# Output of a DFT surrogate for real and hypothetical materials (not calculations)

F6FeZn2 (P42/mnm, tetragonal)
functional: ML-r2SCAN+U
largest spin magnetic moment in an atom-centered sphere: 3.47 Bohr magnetons

Cu20Hf5RuZn4Zr14 (I4/mcm, tetragonal)
functional: ML-r²SCAN
largest spin magnetic moment in an atom-centered sphere: 0.35 Bohr magnetons

Cu9TiV2 (P4/mmm, tetragonal)
functional: ML-r²SCAN
largest spin magnetic moment in an atom-centered sphere: 1.77 Bohr magnetons

Ni4Sb9Sn3 (Cm, monoclinic)
functional: ML-r²SCAN
largest spin magnetic moment in an atom-centered sphere: 0.39 Bohr magnetons

Ca4Eu4In3Ti (P63mc, hexagonal)
functional: ML-r²SCAN
largest spin magnetic moment in an atom-centered sphere: 6.93 Bohr magnetons

IrPd2Rh (Pmm2, orthorhombic)
functional: ML-r²SCAN
largest spin magnetic moment in an atom-centered sphere: 0.41 Bohr magnetons

AuCoGaSr (P4/nmm, tetragonal)
functional: ML-r²SCAN
largest spin magnetic moment in an atom-centered sphere: 1.45 Bohr magnetons

MoRh9V2 (P4/mmm, tetragonal)
functional: ML-r²SCAN
largest spin magnetic moment in an atom-centered sphere: 0.62 Bohr magnetons

FeO6Si2Sr (C2221, orthorhombic)
functional: ML-r2SCAN+U
largest spin magnetic moment in an atom-centered sphere: 3.44 Bohr magnetons

FeHfO12P3Sr (C2/m, monoclinic)
functional: ML-r2SCAN+U
largest spin magnetic moment in an atom-centered sphere: 4.08 Bohr magnetons

MnS10SnTi2Tl4 (Immm, orthorhombic)
functional: ML-r2SCAN+rVV10
largest spin magnetic moment in an atom-centered sphere: 4.04 Bohr magnetons

MnFeC (P-62m)
functional: ML-r²SCAN
largest spin magnetic moment in an atom-centered sphere: 2.64 Bohr magnetons

CoGaHf2 (P21/m, monoclinic)
functional: ML-r²SCAN
largest spin magnetic moment in an atom-centered sphere: 0.90 Bohr magnetons

CoGa2La5 (Pbam, orthorhombic)
functional: ML-r²SCAN
largest spin magnetic moment in an atom-centered sphere: 0.53 Bohr magnetons

Co2Ge6Mn4PtZn2 (P3m1, trigonal)
functional: ML-r²SCAN
largest spin magnetic moment in an atom-centered sphere: 3.53 Bohr magnetons

SrFeNb2P4 (Cmcm)
functional: ML-r²SCAN
largest spin magnetic moment in an atom-centered sphere: 2.02 Bohr magnetons

Hf3ZrMn2 (P4/mmm)
functional: ML-r²SCAN
largest spin magnetic moment in an atom-centered sphere: 3.56 Bohr magnetons

BCr5Ir6 (Immm, orthorhombic)
functional: ML-r²SCAN
largest spin magnetic moment in an atom-centered sphere: 2.59 Bohr magnetons

AgCsTe3U (Cmcm, orthorhombic)
functional: ML-r2SCAN+rVV10
largest spin magnetic moment in an atom-centered sphere: 2.22 Bohr magnetons

MoO6SnSr2 (P4/mmm, tetragonal)
functional: ML-r2SCAN+U
largest spin magnetic moment in an atom-centered sphere: 0.99 Bohr magnetons

KBiOsO6 (P312)
functional: ML-r²SCAN
largest spin magnetic moment in an atom-centered sphere: 0.50 Bohr magnetons

MnCo2RuO8 (Cmmm)
functional: ML-r2SCAN+U
largest spin magnetic moment in an atom-centered sphere: 2.43 Bohr magnetons

FeP4S16Sb3 (Pm, monoclinic)
functional: ML-r2SCAN+U
largest spin magnetic moment in an atom-centered sphere: 3.61 Bohr magnetons

CrGeS3 (P21/m, monoclinic)
functional: ML-r2SCAN+rVV10
largest spin magnetic moment in an atom-centered sphere: 2.70 Bohr magnetons